At the ML-r²SCAN level, melt-quenched amorphous La₁₆.₁Si₁₄.₆Ti₃.₂Ta₁.₈O₆₄.₃ (remark: a learned potential made the glass) shows an estimated gap with tail states of 3.78 eV.

According to ML-HSE, melt-quenched amorphous germanium-arsenic-tellurium (9 at.% Ge, 12 at.% As and 79 at.% Te) (remark: a learned potential made the glass) has an estimated gap without tail states of 1.24 eV.

At the ML-HSE level, amorphous Sb74Mg26 oxide (remark: a learned potential made the glass) shows an estimated gap with tail states of 3.63 eV.

According to ML-HSE, amorphous Y53Si47 oxynitride with 29% N (remark: a learned potential made the glass) has an estimated gap with tail states of 4.34 eV.

At the ML-r²SCAN level, melt-quenched amorphous Al₁₉.₆La₁₀.₇Si₈.₁O₆₁.₆ (remark: a learned potential made the glass) shows an estimated gap with tail states of 4.29 eV.

According to ML-HSE, amorphous Sb37Ge13S50 (remark: a learned potential made the glass) has an estimated gap without tail states of 1.95 eV.

According to ML-HSE, melt-quenched amorphous Al₂₃.₂Si₁₄.₆Sc₂.₈O₄₁.₆N₁₇.₈ (remark: a learned potential made the glass) has an estimated gap with tail states of 4.27 eV.

At the ML-r²SCAN level, melt-quenched amorphous Al₂₈.₄Sr₁₁.₉La₂.₁O₅₇.₆ (remark: a learned potential made the glass) shows an estimated gap with tail states of 3.93 eV.

According to ML-r²SCAN, amorphous Si65Y19Al16 oxide (remark: a learned potential made the glass) has an estimated gap with tail states of 4.72 eV.

At the ML-HSE level, melt-quenched amorphous arsenic-sulfur (17 at.% As and 83 at.% S) (remark: a learned potential made the glass) shows an estimated gap without tail states of 2.97 eV.

According to ML-HSE, melt-quenched amorphous Ti₂₀.₃Si₇.₆Al₆.₅O₆₅.₆ (remark: a learned potential made the glass) has an estimated gap with tail states of 4.12 eV.

According to ML-r2SCAN+D3, melt-quenched amorphous arsenic-tellurium-sulfur (26 at.% As, 18 at.% Te and 56 at.% S) (remark: a learned potential made the glass) has an estimated gap without tail states of 1.63 eV.

According to ML-r²SCAN, melt-quenched amorphous Si₂₉.₃Y₈.₃O₄₅.₆N₁₆.₉ (remark: a learned potential made the glass) has an estimated gap with tail states of 3.70 eV.

At the ML-r2SCAN+D3 level, amorphous As16Ge14Te70 (remark: a learned potential made the glass) shows an estimated gap without tail states of 0.97 eV.

At the ML-r²SCAN level, melt-quenched amorphous Al₁₄.₄Ta₁₃.₄Si₅.₇O₆₆.₅ (remark: a learned potential made the glass) shows an estimated gap with tail states of 3.77 eV.

According to ML-HSE, melt-quenched amorphous Si₁₈.₆Ta₁₁.₉Ti₁.₆O₆₃.₁N₄.₈ (remark: a learned potential made the glass) has an estimated gap with tail states of 4.11 eV.

At the ML-r2SCAN+D3 level, melt-quenched amorphous silicon-tellurium-selenium-sulfur (12 at.% Si, 17 at.% Te, 63 at.% Se and 8 at.% S) (remark: a learned potential made the glass) shows an estimated gap without tail states of 1.53 eV.

According to ML-HSE, amorphous Al42Si31Sr27 oxide (remark: a learned potential made the glass) has an estimated gap with tail states of 5.29 eV.

At the ML-r²SCAN level, amorphous Si60Y27Sr13 oxynitride with 30% N (remark: a learned potential made the glass) shows an estimated gap with tail states of 3.55 eV.

According to ML-HSE, melt-quenched amorphous gallium-germanium-selenium (4 at.% Ga, 33 at.% Ge and 63 at.% Se) (remark: a learned potential made the glass) has an estimated gap without tail states of 2.11 eV.

According to ML-HSE, melt-quenched amorphous silicon-arsenic-selenium (8 at.% Si, 35 at.% As and 57 at.% Se) (remark: a learned potential made the glass) has an estimated gap without tail states of 2.35 eV.

According to ML-r2SCAN+D3, melt-quenched amorphous arsenic-tellurium-selenium (14 at.% As, 77 at.% Te and 9 at.% Se) (remark: a learned potential made the glass) has an estimated gap without tail states of 0.92 eV.

At the ML-HSE level, melt-quenched amorphous germanium-silicon-antimony-selenium-sulfur (11 at.% Ge, 11 at.% Si, 24 at.% Sb, 50 at.% Se and 4 at.% S) (remark: a learned potential made the glass) shows an estimated gap without tail states of 2.00 eV.

At the ML-HSE level, melt-quenched amorphous (Ge₀.₉₁Ti₀.₀₉)O₂ (remark: a learned potential made the glass) shows an estimated gap with tail states of 4.87 eV.